Machine-learning estimates, not calculations

| Formula | Functional | Remark | Result |
|---|---|---|---|
| Bi (01-15)/In (101) | ML-predicted r²SCAN+rVV10 | - | work of separation per unit area 0.7 J/m² |
| RbHoS2 (10-14)/InP (110) | ML-predicted r²SCAN+rVV10 | - | work of separation per unit area 0.6 J/m² |
| Ta4AlC3 (0001)/PdTe (10-10) | ML-predicted r²SCAN+rVV10 | - | work of separation per unit area 3.1 J/m² |
| C2/m Sr2Ru3O10(100) on P-62m Pt2Ge(10-10) | ML-predicted r²SCAN+rVV10 | - | work of separation per unit area 1.5 J/m² |
| PtGe (011)/Tl2PtCl6 (111) | ML-predicted r²SCAN+rVV10 | this method failed a lab check: work of separation | work of separation per unit area 0.6 J/m² |
| YPt3 (110)/Bi2O2Se (112) | ML-predicted r²SCAN+rVV10 | this method failed a lab check: work of separation | work of separation per unit area 2.1 J/m² |
| Pnma NiSi(001) on F-43m ZnSe(110) | ML-predicted r²SCAN+rVV10 | this method failed a lab check: work of separation | work of separation per unit area 1 J/m² |
| Pm-3m HfIr3(110) on Pa-3 CuS2(100) | ML-predicted r²SCAN+rVV10 | - | work of separation per unit area 3.2 J/m² |
| R-3c Cr2O3(10-11) on P-31m BaSb2O6(10-11) | ML-predicted r²SCAN+rVV10 | - | work of separation per unit area 1.1 J/m² |
| LaOCl (001) (matlockite structure)/CuAu (101) interface | ML-predicted r²SCAN+rVV10 | this method failed a lab check: a work of adhesion's change between two substrates | interface separation energy 0.5 J/m² |
| BaGeF6 (11-20)/InAs (110) | ML-predicted r²SCAN+rVV10 | - | work of separation per unit area 0.2 J/m² |
| Y(0001) on V-ended V2AlC(0001) (211 MAX structure) | ML-predicted r²SCAN+rVV10 | this method has passed no lab check, and failed one on pairs that react | interface separation energy 3.2 J/m² |